Estimated by a model fitted to DFT

## AlN (aluminum nitride), C<sub>i</sub>–W<sub>Al</sub> center
surrogate hybrid DFT (HSE06) results
binding energy (positive if they attract) (W_Al(+1) + C_i(-2) → W_Al–C_i(-1)): 3.06 eV

## MgO (magnesium oxide), V<sub>O</sub>–V<sub>O</sub> center
ML-predicted hybrid DFT (HSE06) results
binding energy (positive if they attract) (v_O(0) + v_O(+1) → v_O–v_O(+1)): 0.23 eV

## monoclinic HfO<sub>2</sub>, N<sub>i</sub>–N<sub>O</sub> center
ML-hybrid DFT (HSE06) results
binding energy (positive if they attract) (N_O(+4) + N_i(+2) → N_O–N_i(+6)): -0.49 eV

## 4H-CSi (space group P6<sub>3</sub>mc), P<sub>C</sub>–Au<sub>Si</sub> center
surrogate hybrid DFT (HSE06) results
binding energy (positive if they attract) (Au_Si(-3) + P_C(+1) → Au_Si–P_C(-2)): 2.07 eV

## Ge, Ge<sub>i</sub>–Cu<sub>i</sub> center
ML-predicted hybrid DFT (HSE06) results
binding energy (positive if they attract) (Cu_i(+1) + Ge_i(+2) → Cu_i–Ge_i(+3)): -0.22 eV

## β-N<sub>4</sub>Si<sub>3</sub>, In<sub>Si</sub>–C<sub>N</sub> center
ML-predicted hybrid DFT (HSE06) results
binding energy (positive if they attract) (C_N(+1) + In_Si(-1) → C_N–In_Si(0)): 1.01 eV

## diamond cubic Si (space group Fd-3m), Ag on Si's site next to Al on Si's site
ML-predicted hybrid DFT (HSE06) results
binding energy (positive if they attract) (between neutral defects): 1.37 eV

## C (space group Fd-3m), Sc on C's site next to interstitial K
ML-predicted hybrid DFT (HSE06) results
binding energy (positive if they attract) (between neutral defects): 5.46 eV

## AlAs (aluminum arsenide), O<sub>i</sub>–N<sub>As</sub> center
estimated hybrid DFT (HSE06) results
binding energy (positive if they attract) (Fermi level at mid-gap): 0.56 eV

## bixbyite In2O3 (space group Ia-3), Te on O's site next to interstitial N
ML-predicted hybrid DFT (HSE06) results
binding energy (positive if they attract) (Te_O(+2) + N_i(+1) → Te_O–N_i(+3)): 0.21 eV

## 2H-Se<sub>2</sub>W, Sr<sub>W</sub>–Al<sub>W</sub> center
estimated hybrid DFT (HSE06) results
binding energy (positive if they attract) (Al_W(0) + Sr_W(0) → Al_W–Sr_W(0)): 1.56 eV

## hexagonal La<sub>2</sub>O<sub>3</sub> (space group P-3m1), V<sub>La</sub>–C<sub>O</sub> center
ML-hybrid DFT (HSE06) results
binding energy (positive if they attract) (C_O(-2) + v_La(-3) → C_O–v_La(-5)): -0.99 eV